## Au(001) deposited on Ti-terminated 211 MAX-structured Ti2SnC(0001)
ML-r2SCAN+rVV10 results
remark: this method failed a lab check
work of separation: 4.49 J/m²

## Ni(001) on Sr-ended SrVO3(001) (cubic perovskite structure)
ML-r2SCAN+rVV10 results
remark: this method failed a lab check
work of separation: 1.36 J/m²

## TiN(001) deposited on rhombohedral MoB2-structured MoB2(10−14)
ML-r2SCAN+rVV10 results
remark: this method failed a lab check
work of separation: 2.14 J/m²

## Bi(0001) deposited on ilmenite-structured MgTiO3(10−14)
ML-r2SCAN+rVV10 results
remark: this method failed a lab check
work of separation: 0.34 J/m²

## In(101) deposited on SrO-terminated cubic perovskite-structured SrTiO3(001)
ML-r2SCAN+rVV10 results
remark: this method failed a lab check
work of separation: 0.64 J/m²

## Al(111) deposited on C-terminated ζ-Fe2N-structured W2C(110)
ML-r2SCAN+rVV10 results
remark: this method failed a lab check
work of separation: 2.62 J/m²

## Al3Sc(111) deposited on pseudobrookite-structured Ta3N5(110)
ML-r2SCAN+rVV10 results
remark: this method failed a lab check
work of separation: 1.66 J/m²

## Co(0001) deposited on rock salt-structured LiF(001)
ML-r2SCAN+rVV10 results
remark: this method failed a lab check
work of separation: 0.38 J/m²

## Hf(0001) on Li2O(111) (antifluorite structure)
ML-r2SCAN+rVV10 results
remark: this method failed a lab check
work of separation: 0.74 J/m²

## Mo(110) deposited on X1 oxyorthosilicate-structured La2SiO5(100)
ML-r2SCAN+rVV10 results
remark: this method failed a lab check
work of separation: 1.32 J/m²

## Cd(0001) deposited on aluminium diboride-structured MgB2(10−11)
ML-r2SCAN+rVV10 results
remark: this method failed a lab check
work of separation: 1.39 J/m²

## Pd(001) deposited on VSi-terminated A15-structured V3Si(001)
ML-r2SCAN+rVV10 results
remark: this method failed a lab check
work of separation: 5.01 J/m²

## Ga(010) on TaC(001) (rock salt structure)
ML-r2SCAN+rVV10 results
remark: this method failed a lab check
work of separation: 1.60 J/m²

## Be(0001) deposited on Ca-terminated orthorhombic perovskite-structured CaZrO3(010)
ML-r2SCAN+rVV10 results
remark: this method failed a lab check
work of separation: 1.21 J/m²

## Pd(001) deposited on rock salt-structured NaCl(001)
ML-r2SCAN+rVV10 results
remark: this method failed a lab check
work of separation: 0.63 J/m²

## Tl(0001) deposited on orthorhombic perovskite-structured YAlO3(010)
ML-r2SCAN+rVV10 results
remark: this method failed a lab check
work of separation: 1.22 J/m²

## Au(001) deposited on GeO2(0001) (quartz type)
ML-r2SCAN+rVV10 results
remark: this method failed a lab check
work of separation: 0.42 J/m²

## Ru(0001) deposited on olivine-structured BeAl2O4(100)
ML-r2SCAN+rVV10 results
remark: this method failed a lab check
work of separation: 1.72 J/m²

## CuZn(110) deposited on rock salt-structured NbC(110)
ML-r2SCAN+rVV10 results
remark: this method failed a lab check
work of separation: 3.26 J/m²

## RuAl(110) deposited on rutile-structured ZnF2(100)
ML-r2SCAN+rVV10 results
remark: this method failed a lab check
work of separation: 0.96 J/m²

## CuAu(101) deposited on S-terminated 211 MAX-structured Ti2SC(0001)
ML-r2SCAN+rVV10 results
remark: this method failed a lab check
work of separation: 1.58 J/m²

## CuAu(101) deposited on orthorhombic perovskite-structured LaInO3(100)
ML-r2SCAN+rVV10 results
remark: this method failed a lab check
work of separation: 1.22 J/m²

## Ag(001) deposited on molybdenum disilicide-structured MoSi2(001)
ML-r2SCAN+rVV10 results
remark: this method failed a lab check
work of separation: 2.25 J/m²

## Pt(001) on SrVO3(110) (cubic perovskite structure)
ML-r2SCAN+rVV10 results
remark: this method failed a lab check
work of separation: 1.41 J/m²